A fitted model's guesses for possibly hypothetical materials

ML-r2SCAN run on zirconium scandium telluride ZrScTe₂ (space group R-3m) finished: ΔEf = -1.02 eV per atom
ML-r2SCAN+rVV10 run on amorphous gallium zinc germanium oxide (Zn/(Ga+Zn+Ge) = 0.33, Ge/(Ga+Zn+Ge) = 0.32) (remark: a learned potential made the glass) finished: density (d) = 4.98 g cm⁻³
ML-r2SCAN+rVV10 run on a-La-B-O (cation ratio La:B = 86:14) (remark: a learned potential made the glass) finished: density (d) = 5.98 g cm⁻³
ML-r2SCAN run on vanadium aluminum carbide V₅Al₂C₃ (space group R-3m) finished: mean linear CTE at 300 K = 6.8 ppm/°C